Predictions of a model fitted to DFT for real and hypothetical materials (not first-principles results):

ML-r2SCAN run on Ta2B on InAlAs2(110) finished: interface energy = 1.5 J/m2
ML-r2SCAN+rVV10 with HSE06 band edges run on Ag (110)–1L-WSSe (S side down) interface (remark: this method failed a lab check) finished: electron barrier height = 0.3 eV
ML-HSE06, on the structure from r2SCAN+U run on monoclinic ScFeF5 [C2/c] finished: optical dielectric constant = 2.2
ML-HSE06 run on tetragonal Mg2CdAs2 [P42/nmc] finished: estimated bandgap = 1.3 eV
ML-r2SCAN+rVV10 with HSE06 band edges run on monolayer SnSe2 on NiSi2(110) (remark: this method failed a lab check) finished: electron barrier height = 0.1 eV
ML-r2SCAN+rVV10 run on Ni (111)/PtTe (0001) interface (remark: this method failed a lab check) finished: work of separation (WoS) = 1.8 J/m2
ML-HSE06 run on monoclinic VInNa4O6 [C2] finished: estimated bandgap = 3.4 eV
ML-r2SCAN+rVV10 run on a-Si0.42S0.37Ge0.12Te0.09 (remark: a learned potential made the glass) finished: modulus of elasticity in tension = 36 GPa
ML-r2SCAN run on monoclinic Co3CrZr4As4 [Pm], (0 1 0) face finished: γ_surf = 1.8 J/m2
ML-r2SCAN run on monoclinic Sn3Ca2Se8 [C2/m] finished: bulk modulus B0 = 44 GPa
ML-r2SCAN run on Pt5Ga3 on Si(001) finished: interface energy = -0.2 J/m2
ML-r2SCAN+rVV10 with HSE06 band edges run on Mg (10-10)–1L-MoSe2 interface (remark: this method failed a lab check) finished: electron barrier height = 0.5 eV
ML-r2SCAN run on PdSi/Ga2AsP (001) Schottky contact finished: interface energy = 0.8 J/m2
ML-r2SCAN run on a-SiO2/(Cs,Bi)Ox/a-HfO2 (Cs:Bi = 75:25 in the interlayer) (remark: a learned potential made the glass; this method failed a lab check; the HfO2 is largely crystalline) finished: Vt shift = -1.95 V
ML-r2SCAN+rVV10 run on monoclinic NpNaK2Se4 [P2/m] finished: effective mass of electrons = 5 m₀
ML-r2SCAN+rVV10 with HSE06 band edges run on Fddd Ag2SO4(011) on Cc Cu2SiSe3(010) finished: valence band offset of Ag2SO4 with respect to Cu2SiSe3 = -1.9 eV
an ML model of a dielectric-dependent hybrid + spin-orbit coupling run on interface of Ba0.5Pb0.5TiO3 with LaGa0.25Sc0.75O3, strained to KTaO3 (001) (remark: this method failed a lab check) finished: valence band offset of Ba0.5Pb0.5TiO3 with respect to LaGa0.25Sc0.75O3 = 0.8 eV
ML-r2SCAN+rVV10 run on orthorhombic C2O2Ni2Cl2 [P212121] finished: effective mass of electrons = 18 m₀
ML-r2SCAN run on Cs3Si2Bi3B [P-1] finished: shear modulus G = 5 GPa
ML-r2SCAN run on rhombohedral TcW2N [R-3m], (10-17) face finished: work function = 4.6 eV
an ML model of the study of a defect (r2SCAN, against HSE06's band edges) run on cubic HgMg3S4 [P-43m], S-site Bi (Bi_S) (remark: further charges may be stable) finished: energy of formation of the defect with the Fermi energy at the gap centre, in the growth limit that favours it = 3.8 eV
ML-r2SCAN run on tetragonal GaIr4Ti5 [P4/mmm] finished: plasma frequency = 4.0 eV
ML-r2SCAN run on orthorhombic Sc6GeTe2 [Pnma] finished: formation energy per atom = -0.9 eV atom⁻¹
ML-r2SCAN run on triclinic Al7InGd8O24 [P-1] finished: optical dielectric constant = 4.1
an ML model of a dielectric-dependent hybrid + spin-orbit coupling run on interface of NaTa0.75Sb0.25O3 with La0.5Bi0.5InO3, strained to PbSnO3 (001) (remark: this method failed a lab check) finished: conduction band offset of La0.5Bi0.5InO3 with respect to NaTa0.75Sb0.25O3 = 0.7 eV
ML-r2SCAN run on amorphous SiO2/HfO2 with an oxide layer of 75% Nb and 25% Be (remark: a learned potential made the glass; this method failed a lab check; the HfO2 is largely crystalline) finished: Vt shift = -0.12 V
ML-r2SCAN run on tetragonal Pt2RaO4 [P42/mmc], (1 1 0) face finished: work function = 4.1 eV
ML-r2SCAN+rVV10 run on monoclinic Ba3Sb2Se7 [C2/c], (1 0 1) face finished: γ_surf = 0.4 J/m2
ML-HSE06 run on monoclinic Mn3GaBa12Se20 [Pm] finished: estimated bandgap = 0.3 eV
ML-DD-r2SCANH with spin-orbit coupling run on ZrCr2WO10 [P-1] finished: estimated bandgap = 2.5 eV
ML-r2SCAN run on W9C4 [R32] finished: room-temperature resistivity = 69 uOhm cm
ML-r2SCAN+rVV10 run on a-In0.7Al0.16Zn0.14Ox (remark: a learned potential made the glass) finished: energy of formation from the elements = -2.0 eV atom⁻¹